Machine-learning estimates for known or invented materials

ML-r2SCAN+rVV10 predicts that amorphous Bi54Zr39Ti7 oxide (remark: a learned potential made the glass) has a mass per unit volume of 7.15 g/cm³.
ML-r2SCAN+rVV10 gives F-43m CuI(110) on Fd-3m CoCr2O4(110) (remark: this method failed a lab check) a W_sep of 0.81 J/m2.
ML-HSE06 hybrid DFT predicts that O on F's site in GaAlF6 (R-3) (remark: further charges may be stable) has a (+1/0) donor level above the valence band of 1.92 eV.
ML-r2SCAN meta-GGA gives monoclinic Cs2UO2Se2 (C2/m) an electron effective mass of 11.9 m₀.
ML-r2SCAN+rVV10 predicts that NdHg(100) deposited on Pb2ZrTiO6(110) [perovskite (100)] (remark: this method failed a lab check) has a W_sep of 2.86 J/m2.
ML-r2SCAN meta-GGA gives monoclinic NiZnTeO5 (C2/c) a hole mass of 4.5 m₀.
ML-r2SCAN+rVV10 with HSE06 band edges gives a film of LaB6(111) on cubic GeTe(111) (remark: this method failed a lab check) an n-type SBH of 0.22 eV.
ML-r2SCAN+rVV10 predicts that C11H9ClCuN9 (P-31c) has a heat of formation of 0.09 eV/atom.